# Values estimated by a neural network

We ran ML-r2SCAN+rVV10 with HSE06 band edges on the C$_\text{As}$ defect in ordered Mg$_{0.5}$Cd$_{0.5}$GeAs$_2$ (I$\bar{4}$, No. 82) (remark: further charges may be stable) and found that its transition level above valence band (0/-1) is 0.0 eV.
When the Li$_\text{Sr}$ defect in Sr$_3$CdO$_4$ (Cmmm, No. 65) is calculated with ML-r2SCAN with HSE06 band edges (remark: further charges may be stable), the transition level above valence band (0/-1) is 0.7 eV.